- InₓGa₁₋ₓSb (x = 0.1875)/GaAs heterojunction grown on InP(001): ML-HSE06 with spin–orbit coupling (remark: this method failed a lab check) barrier height for holes going from the first layer to the second layer 0.75 eV
- Ge/In₀.₃₁₂₅Ga₀.₆₈₇₅As₀.₁₈₇₅P₀.₈₁₂₅ heterojunction grown on Ge(110): ML-HSE06 with spin–orbit coupling (remark: this method failed a lab check) barrier height for holes going from the first layer to the second layer 0.89 eV
- InP/Al₀.₆₂₅Ga₀.₃₇₅As₀.₃₁₂₅Sb₀.₆₈₇₅ heterojunction grown on InP(110): ML-HSE06 with spin–orbit coupling (remark: this method failed a lab check) barrier height for holes going from the first layer to the second layer -0.81 eV
- In₀.₄₃₇₅Al₀.₅Ga₀.₀₆₂₅Sb/GaSb heterojunction grown on AlSb(110): ML-HSE06 with spin–orbit coupling (remark: this method failed a lab check) barrier height for holes going from the first layer to the second layer -0.12 eV
- InₓGa₁₋ₓAs (x = 0.75)/InAs₁₋ₓPₓ (x = 0.8125) heterojunction grown on Hg₀.₂₅Mg₀.₇₅Se(001): ML-HSE06 with spin–orbit coupling (remark: this method failed a lab check) barrier height for holes going from the first layer to the second layer 0.35 eV
- AlAs₁₋ₓSbₓ (x = 0.125)/InₓGa₁₋ₓP (x = 0.5625) heterojunction grown on GaAs(110): ML-HSE06 with spin–orbit coupling (remark: this method failed a lab check) barrier height for holes going from the first layer to the second layer 0.19 eV
- Cd₀.₂₅Mg₀.₇₅S₀.₆₂₅Se₀.₃₇₅/In₀.₄₃₇₅Al₀.₅₆₂₅As₀.₁₈₇₅Sb₀.₈₁₂₅ heterojunction grown on GaSb(110): ML-HSE06 with spin–orbit coupling (remark: this method failed a lab check) barrier height for holes going from the first layer to the second layer -2.07 eV
- InP/CdS0.6875Se0.3125 on InAs(110): ML-HSE06 with spin–orbit coupling (remark: this method failed a lab check) barrier height for holes going from the first layer to the second layer 0.72 eV